Values estimated by a neural network.

formula  space group  theory  reflectance at 650 nm [%]
Er3YC2Se2  I4mm  ML-DFT-r2SCAN  32.8
IrPdSn2  P-3m1  ML-DFT-r2SCAN  60.4
Al3SiAgPt  Pn-3m  ML-DFT-r2SCAN  51.7
intermetallic BaMg2Au4  I4/mmm  ML-DFT-r2SCAN  60.6
intermetallic SrAg6Sn4  P-6m2  ML-DFT-r2SCAN  69.5
calcium tungsten germanide (Ca2WGe6)  Pmmm  ML-DFT-r2SCAN  50.8
scandium rhodium platinum germanide (ScRhPtGe)  F-43m  ML-DFT-r2SCAN  43.5
intermetallic ScZr3Ni2  Pmc21  ML-DFT-r2SCAN  53.8
intermetallic SrCu4Ru  Cmmm  ML-DFT-r2SCAN  61.7
intermetallic Ga2YAg6  P6/mmm  ML-DFT-r2SCAN  73.5
KMgNi9HgAu3  P-6m2  ML-DFT-r2SCAN  60.8
Cs18O4Te3  P21/m  ML-r2SCAN+rVV10  8.4
LaPt6Zn6  Immm  ML-DFT-r2SCAN  60.4
intermetallic SrCo3  R-3m  ML-DFT-r2SCAN  52.4
intermetallic BeV2Ni9  I4mm  ML-DFT-r2SCAN  68.6
intermetallic Zr6Ru7Al16  Fm-3m  ML-DFT-r2SCAN  55.4
intermetallic CrMo3IrPd10  P4/mmm  ML-DFT-r2SCAN  68.3
GaCr2O6  P42/mnm  ML-r2SCAN+U  17.7
Li2Cd5O5  P-3m1  ML-DFT-r2SCAN  20.5
intermetallic Pt3Cu2Ga4  C2/m  ML-DFT-r2SCAN  62.5
Y6SiAs2Te3  C2/m  ML-r2SCAN+rVV10  31.8
Al3Nb22B6N9  P3m1  ML-DFT-r2SCAN  54.1
lanthanum cobalt platinum oxide (LaCo3PtO)  P6/mmm  ML-DFT-r2SCAN  51.4
titanium tungsten arsenide (Ti2WAs2)  R-3m  ML-DFT-r2SCAN  54.0
CaCuInMn  Cmc21  ML-DFT-r2SCAN  58.6
Ni9Sn2Se  P4/mmm  ML-DFT-r2SCAN  68.9
Sc10B14Ir21Pb2  P6/mmm  ML-DFT-r2SCAN  49.7
intermetallic TbPtAl  Pnma  ML-DFT-r2SCAN  56.0
yttrium zinc phosphide (YZn17P)  R3m  ML-DFT-r2SCAN  66.4
Ni2CoTe2  R-3m  ML-r2SCAN+rVV10  56.9
intermetallic ZrGaSn2  P4/nmm  ML-DFT-r2SCAN  60.5
Ni2Pd2LaB2N3  I4/mmm  ML-DFT-r2SCAN  38.6